These calculated values have been blurred a little, so none is exact

Task: estimate the approximate HSE06 hybrid DFT result for the N-Si pair (N_O–Si_Hf) in ferroelectric orthorhombic hafnium(IV) oxide.
Answer: association energy (N_O^{+} + Si_Hf^{0} → (N_O-Si_Hf)^{+}, energy released on pairing) 1.48 eV